## NaBa3O2 (Pmmn), (001) surface
ML-DFT (r2SCAN) results
vacuum work function: 2.31 eV

## Y2(SiN2)3 (C2/m)
ML-DFT (r2SCAN) results
electron band mass: 1.09 m_0